Values estimated by a neural network (not calculations)

With ML-HSE06 + spin-orbit coupling, we obtain for the In0.3125Al0.6875As0.6875Sb0.3125–In0.3125Al0.0625Ga0.625P heterointerface, strained to ZnSe (001) (remark: this method failed a lab check) a ΔEv (In0.3125Al0.6875As0.6875Sb0.3125 relative to In0.3125Al0.0625Ga0.625P) of 0.80 eV.

With ML-r2SCAN, we obtain for a RhTi gate on HfO2 (remark: a learned potential made the glass) a work per unit area to separate the interface without relaxation of 3.06 J/m^2.